Surrogate-model predictions

According to ML-DFT-r2SCAN, interstitial carbon (C_i) diffusion in zinc-blende InP (F-43m, cubic) (-2 charge state) has a migration barrier of 1.28 eV.
According to ML-estimated DFT-HSE06, a tantalum–carbon defect pair (Ta_Hf–C_i) in Hf1 O2 (Pca21, orthorhombic) has a binding energy of the complex (EF = Ev + Eg/2, energy released on pairing) of 0.1 eV.
At the ML-DFT-HSE06 level, Ag on Hf's site next to interstitial F in HfZrO4 (Pc) (an ordered alloy) (remark: shallow levels aren't counted) shows a donor level (+1/0) above Ev of 0.47 eV.
At the ML-DFT-HSE06 level, an indium–yttrium defect pair (In_Al–Y_Al) in wurtzite AlN (P63mc, hexagonal) shows a binding energy of the complex ((In_Al-Y_Al)^• from In_Al^× + Y_Al^•, energy released on pairing) of -0.07 eV.
At the estimated DFT-r2SCAN level, interstitial titanium (Ti_i) diffusion in rhombohedral YOF (R-3m, rhombohedral) (+2 charge state) shows a migration barrier of 1.79 eV.
According to ML-DFT-HSE06, a silicon–tin defect pair (Si_C–Sn_C) in 4H-SiC (P63mc, hexagonal) has a binding energy of the complex ((Si_C-Sn_C)^• from Si_C^× + Sn_C^•, energy released on pairing) of 0.38 eV.
According to surrogate DFT-HSE06, Cu on Sn's site next to Sn on O's site in alpha-SnO (P4/nmm) has a binding energy of the complex ((Cu_Sn-Sn_O)^• from Cu_Sn′ + Sn_O^••, energy released on pairing) of 1.69 eV.
At the ML-estimated DFT-HSE06 level, a barium–fluorine defect pair (Ba_Zr–F_i) in monoclinic ZrO2 shows a binding energy of the complex ((Ba_Zr-F_i)′ from Ba_Zr^× + F_i′, energy released on pairing) of 1.86 eV.
According to ML-estimated DFT-HSE06, a chlorine–hafnium defect pair (Cl_O–Hf_Zn) in B4 ZnO has a binding energy of the complex ((Cl_O-Hf_Zn)^••• from Cl_O^• + Hf_Zn^••, energy released on pairing) of -1.31 eV.
At the estimated DFT-HSE06 level, a carbon–iron defect pair (C_Al–Fe_Al) in corundum (Al2O3) (remark: shallow levels aren't counted) shows a double acceptor level (-1/-2) above Ev of 5.14 eV.
At the surrogate DFT-HSE06 level, In on Al's site next to interstitial C in zinc-blende AlAs (F-43m) (remark: shallow levels aren't counted) shows a double acceptor level (-1/-2) above Ev of 1.66 eV.
According to estimated DFT-HSE06, interstitial N next to interstitial vanadium (V, which isn't a vacancy) in diamond cubic Si (Fd-3m) has a binding energy of the complex ((N_i-vanadium_i)^• from N_i^× + vanadium_i^•, energy released on pairing) of 2.13 eV.
At the ML-estimated DFT-HSE06 level, a boron–oxygen defect pair (B_Si–O_Si) in zinc-blende Si0.5Ge0.5 (an ordered alloy) shows a binding energy of the complex (neutral pair from neutral constituents, energy released on pairing) of 0.84 eV.
At the ML-estimated DFT-HSE06 level, a bromine–sodium defect pair (Br_O–Na_Zr) in zircon (ZrSiO4) shows a binding energy of the complex (p-type limit, EF = Ev, energy released on pairing) of 1.42 eV.
At the surrogate DFT-HSE06 level, a nitrogen–antimony defect pair (N_O–Sb_Si) in alpha-quartz SiO2 shows a binding energy of the complex (neutral pair from neutral constituents, energy released on pairing) of 3.67 eV.
At the estimated DFT-HSE06 level, Ga on O's site next to interstitial F in rutile GeO2 (P42/mnm) shows a binding energy of the complex ((Ga_O-F_i)′′ from Ga_O′ + F_i′, energy released on pairing) of 0.38 eV.
According to ML-predicted DFT-HSE06, a cadmium–lutetium defect pair (Cd_W–Lu_W) in 2H-WSe2 has a binding energy of the complex (EF = Ev + Eg/2, energy released on pairing) of 0.32 eV.
According to ML-DFT-r2SCAN, interstitial niobium (Nb_i) diffusion in zinc-blende ZnS (F-43m, cubic) (+1 charge state) has a migration barrier of 1.06 eV.
According to surrogate DFT-HSE06, a germanium–phosphorus defect pair (Ge_Ga–P_Ga) in beta-Ga2O3 (C2/m, monoclinic) has a binding energy of the complex (neutral pair from neutral constituents, energy released on pairing) of 0.19 eV.
At the ML-predicted DFT-HSE06 level, a magnesium–fluorine defect pair (Mg_In–F_i) in Ga1 In1 O4 Zn1 (P2/m, monoclinic) (an ordered alloy) shows a binding energy of the complex ((Mg_In-F_i)′ from Mg_In′ + F_i^×, energy released on pairing) of 0.47 eV.
At the ML-DFT-HSE06 level, a zinc–lithium defect pair (Zn_In–Li_i) in bixbyite In2O3 (Ia-3, cubic) (remark: shallow levels aren't counted) shows a donor level (+1/0) below Ec of 2.18 eV.
According to ML-DFT-HSE06, a beryllium–molybdenum defect pair (Be_C–Mo_C) in cubic diamond (C) has a binding energy of the complex (neutral pair from neutral constituents, energy released on pairing) of 7.66 eV.
At the estimated DFT-HSE06 level, a sulfur–beryllium defect pair (S_N–Be_i) in α-GaN shows a binding energy of the complex ((S_N-Be_i)^• from S_N^• + Be_i^•• + 2 e⁻, energy released on pairing) of -0.38 eV.
At the ML-predicted DFT-HSE06 level, an oxygen–silicon defect pair (O_S–Si_S) in 2H-MoS2 (P63/mmc, hexagonal) shows a binding energy of the complex (neutral pair from neutral constituents, energy released on pairing) of 0.19 eV.